PrPbCl₃O (space group No. 6) | ML-r2SCAN+rVV10 | effective hole mass 2.05 m_e